A fitted model's guesses for known or invented materials.

LaN6Y5 (C2/m, No. 12) was studied in ML-DFT-r2SCAN, where its formation energy with spin-orbit coupling equals -1.86 eV/atom.
N4P3S4Y10Zr2 (R-3m, No. 166) was studied in ML-DFT-r2SCAN, where its reflectance (650 nm) equals 52.0 %.
Within ML-DFT-r2SCAN, SrBa3Ti4O12 (R3) is found to have a strongest infrared line's intensity of 9152 km/mol.
Within ML-DFT-r2SCAN, Al2Mg3Nb2NiO12 (R3m, No. 160) is found to have an electron density of states mass of 4.9 m_e.
BiLa3O12Sc2Y2 (P21/c, No. 14) was studied in ML-r2SCAN+U, where its net moment equals 0.000 μB per atom.
Br15Cl3Cs2Fr4Os3 (I4mm, No. 107) was studied in ML-r2SCAN+rVV10, where its electron mass (in the ab plane) equals 16.5 m_e.
Within ML-r2SCAN+U, the (1 1 0) CsF3Fe surface (Cmmm, No. 65) is found to have a tensile surface stress averaged over directions of 0.05 N/m.
La5Sc5C12 (P2/c) was studied in ML-DFT-r2SCAN, where its interband ε2 (2 eV) equals 9.9.
The (130) surface of KGd2TlS4 (Cmcm) (from the bulk band edges) was studied in ML-DFT-r2SCAN, where its electron affinity equals 2.71 eV.
Within ML-DFT-r2SCAN, Co5Ge3Ni (P4/mcc, No. 124) is found to have an interband ε2 (1.5 eV) of 24.8.
Within ML-DFT-r2SCAN, AgGe4Mg3 (R3m, No. 160) is found to have a Debye temperature of 254 K.
Within ML-r2SCAN with HSE06 band edges, lithium substituting for zinc in Cd3O4Zn (Pmn21, No. 31) (growth conditions most conducive to defect formation) (remark: further charges may be stable) is found to have a formation energy with Fermi level at valence band top (charge -1) of 2.15 eV.
Within ML-r2SCAN+rVV10, Nb (110) deposited on monoclinic Ga2O3 (100) is found to have an interface dipole of 0.69 eV.
MgN6Zr5 (C2/m, No. 12) was studied in ML-DFT-r2SCAN (remark: probably metallic, and in good metals electrons carry most of the heat), where its minimum lattice thermal conductivity equals 1.97 W/(m K).
AsCsS4Sr (P21/m, No. 11) was studied in ML-r2SCAN+rVV10, where its net moment equals 0.000 μB per atom.
Within ML-DFT-r2SCAN, Ba3Ga12Mg27Pt6Sn2 (I41/amd, No. 141) is found to have a states at the Fermi level of 0.291 per eV per atom.